CaZrSeO₆ (P3̄1c) by ML-DFT (r2SCAN) => highest longitudinal-optic mode frequency at the Brillouin zone centre 736 cm⁻¹
Mg₂Zn₂TeSe₃ (P3m1) by ML-DFT (r2SCAN) => highest longitudinal-optic mode frequency at the Brillouin zone centre 324 cm⁻¹
NaSr₄B₃N₆ (Im3̄m) by ML-DFT (r2SCAN) => highest longitudinal-optic mode frequency at the Brillouin zone centre 1757 cm⁻¹
Ca₅TeS₄ (C2/m) by ML-DFT (r2SCAN) => highest longitudinal-optic mode frequency at the Brillouin zone centre 325 cm⁻¹
CdLa₂F₈ (Pmc2₁) by ML-DFT (r2SCAN) => highest longitudinal-optic mode frequency at the Brillouin zone centre 467 cm⁻¹
Ga₂SiSe (I4̄2d) by ML-DFT (r2SCAN) => highest longitudinal-optic mode frequency at the Brillouin zone centre 418 cm⁻¹
Ce₃(BiO₃)₂Br₃ (R3) by ML-r2SCAN+U => highest longitudinal-optic mode frequency at the Brillouin zone centre 579 cm⁻¹
SrZn₂Ga₂N₄ (Cm) by ML-DFT (r2SCAN) => highest longitudinal-optic mode frequency at the Brillouin zone centre 715 cm⁻¹
BaSnTeO₆ (P312) by ML-DFT (r2SCAN) => highest longitudinal-optic mode frequency at the Brillouin zone centre 701 cm⁻¹
Sc4Cr3GaTe12 (Cm) by ML-r2SCAN+rVV10 => highest longitudinal-optic mode frequency at the Brillouin zone centre 268 cm⁻¹
Cu₂HgTiO₅ (C2/m) by ML-r2SCAN+U => highest longitudinal-optic mode frequency at the Brillouin zone centre 762 cm⁻¹
CaZn2F6 (Pc) by ML-r2SCAN+U => highest longitudinal-optic mode frequency at the Brillouin zone centre 530 cm⁻¹
YZr₂O₄ (Pbcm) by ML-DFT (r2SCAN) => highest longitudinal-optic mode frequency at the Brillouin zone centre 639 cm⁻¹
Sr₂TeS (Cm) by ML-DFT (r2SCAN) => highest longitudinal-optic mode frequency at the Brillouin zone centre 252 cm⁻¹
Zn₂Ga₃CrO₈ (R3̄m) by ML-r2SCAN+U => highest longitudinal-optic mode frequency at the Brillouin zone centre 692 cm⁻¹
Sr₂Ru₃O₈ (C2/m) by ML-DFT (r2SCAN) => highest longitudinal-optic mode frequency at the Brillouin zone centre 668 cm⁻¹
Sc₂Te₃ (P2₁/m) by ML-r2SCAN+rVV10 => highest longitudinal-optic mode frequency at the Brillouin zone centre 275 cm⁻¹
PuSeO₄ (P2₁/c) by ML-DFT (r2SCAN) => highest longitudinal-optic mode frequency at the Brillouin zone centre 822 cm⁻¹
BaMn₂P₂ (I4/mmm) by ML-DFT (r2SCAN) => highest longitudinal-optic mode frequency at the Brillouin zone centre 328 cm⁻¹
KGeIO₆ (P312) by ML-DFT (r2SCAN) => highest longitudinal-optic mode frequency at the Brillouin zone centre 747 cm⁻¹
MgNO₃ (P1) by ML-r2SCAN+U => highest longitudinal-optic mode frequency at the Brillouin zone centre 1582 cm⁻¹
InGa₂MoO₆ (C2/c) by ML-r2SCAN+U => highest longitudinal-optic mode frequency at the Brillouin zone centre 746 cm⁻¹
Ag₂CdSiTe₂S₂ (C2) by ML-DFT (r2SCAN) => highest longitudinal-optic mode frequency at the Brillouin zone centre 497 cm⁻¹
antifluorite K₂S by ML-r2SCAN+rVV10 => highest longitudinal-optic mode frequency at the Brillouin zone centre 235 cm⁻¹
SrSn(ScO3)2 (R-3) by ML-DFT (r2SCAN) => highest longitudinal-optic mode frequency at the Brillouin zone centre 679 cm⁻¹
CaZrTeO₆ (P312) by ML-DFT (r2SCAN) => highest longitudinal-optic mode frequency at the Brillouin zone centre 728 cm⁻¹
Ag₂CdSiSe₂Te₂ (Fmm2) by ML-DFT (r2SCAN) => highest longitudinal-optic mode frequency at the Brillouin zone centre 400 cm⁻¹
HgWF6 (R-3) by ML-r2SCAN+U => highest longitudinal-optic mode frequency at the Brillouin zone centre 697 cm⁻¹
NaMgVO₄ (Cmcm) by ML-DFT (r2SCAN) => highest longitudinal-optic mode frequency at the Brillouin zone centre 978 cm⁻¹
CuSbF5 (C2/c) by ML-r2SCAN+U => highest longitudinal-optic mode frequency at the Brillouin zone centre 620 cm⁻¹
LaAu3Bi4O12 (Im-3) by ML-DFT (r2SCAN) => highest longitudinal-optic mode frequency at the Brillouin zone centre 613 cm⁻¹
Rb₂CsVF₆ (R3̄m) by ML-r2SCAN+U => highest longitudinal-optic mode frequency at the Brillouin zone centre 556 cm⁻¹